# Approximate values from a learned model for known or invented materials (not simulated directly)

ML-r2SCAN+rVV10 with HSE06 band edges predicts that the HfS₂(0001) [P-3m1]/ZnTe(111)B [F-43m] heterointerface has a VBM of HfS₂ relative to ZnTe of -1.6 eV.
ML-r2SCAN+U+rVV10 gives trigonal Co₂AlY₃O₉ in P-3 a bulk modulus B of 210 GPa.